{"compound": "CeFe₅O₈", "space_group": "No. 216", "method": "ML-PBEsol+U", "largest thickness-shear coupling k² [%]": 0.9}
{"compound": "RbNaGe₂P₂", "space_group": "No. 17", "method": "ML-r2SCAN+rVV10", "hydrostatic pressure coefficient of the energy gap [meV/GPa]": 17}